Note: every value here is a machine-learned estimate of the named method's result; none was calculated or measured. Some random noise has been added.

The binding energy E_b (positive = bound) for neutral defects for a Ru atom occupying a W lattice site neighboring a Nb atom occupying a W lattice site in 2H-WS2 (P63/mmc), according to ML-HSE06, is 0.4 eV.
For reference, the ML-HSE06 binding energy (neutral pair from neutral constituents, positive means attraction) for As on O's site next to interstitial O in rutile TiO2 (P42/mnm) is 3.0 eV.
Note that the ML-HSE06 complex binding energy for neutral pair from neutral constituents (isolated defects minus complex) for the Pd–vacancy complex (Pd_Si–Vac_O) in quartz (SiO2) (P3_221, trigonal) is 4.7 eV.
For a system consisting of Au_i-Li_Ga in zincblende gallium monophosphide (F-43m), the ML-HSE06 binding energy (positive if they attract) (between neutral defects) is about 2.30 eV.
Going by ML-HSE06, the binding energy for neutral pair from neutral constituents (energy cost of separating the pair) for interstitial C next to interstitial H in zinc-blende CdTe (F-43m) should be about 3.34 eV.
Going by ML-HSE06, the binding energy E<sub>b</sub> (neutral defects, positive = bound) for a pair made of an interstitial Pd atom and F substituting for O (Pd<sub>i</sub>–F<sub>O</sub>) in ferroelectric orthorhombic HfO<sub>2</sub> should be 0.9 eV.
The ML-HSE06 result for the complex binding energy for neutral defects (isolated defects minus complex) of a substitutional Br impurity at the S site adjacent to a substitutional Pd impurity at the W site in tungstenite (WS2) (P63/mmc) is 2.3 eV.
Within ML-HSE06, the pair binding energy for neutral defects (positive if bound) for a Ni interstitial complexed with a La dopant on a Sn site in rutile tin(IV) oxide (P4_2/mnm, No. 136) comes to 2.96 eV.
